# Properties predicted by machine learning for known or invented materials (not calculations)

ML-r2SCAN+rVV10 run on IrSr₂Ge (space group R3m, No. 160) finished: formation energy = -0.52 eV/atom
ML-r²SCAN run on Sr2Fe2Co2Te4SO (space group Pmmn) finished: formation energy = -0.96 eV/atom
ML-r²SCAN run on Zr4C3Bi (space group P63/mmc) finished: formation energy = -0.90 eV/atom
ML-r²SCAN run on La2Pd3Cu9 (space group C2/c) finished: formation energy = -0.28 eV/atom
ML-r²SCAN run on TcMg₆O₈ (space group Fm-3m, No. 225) finished: formation energy = -2.68 eV/atom
ML-r2SCAN+U+rVV10 run on SrCuCl4 (space group P21/c) finished: formation energy = -1.80 eV/atom
ML-r²SCAN run on Rh₂WTi₃ (space group P4/mmm, No. 123) finished: formation energy = -0.59 eV/atom
ML-GGA-PBEsol run on Zr₃Ag₂B (space group R-3m, No. 166) finished: formation energy = -0.23 eV/atom
ML-r²SCAN run on Tb₅NiMg₆ (space group P-3m1, No. 164) finished: formation energy = -0.11 eV/atom
ML-r2SCAN+U run on Lu3Ti4Si2O14 (space group C2) finished: formation energy = -3.42 eV/atom
ML-HSE run on MoZn₃N₄ (space group Pmm2, No. 25) finished: formation energy = -0.17 eV/atom
ML-r²SCAN run on Ni₁₅Al₁₂MgGe₄ (space group P-3m1, No. 164) finished: formation energy = -0.50 eV/atom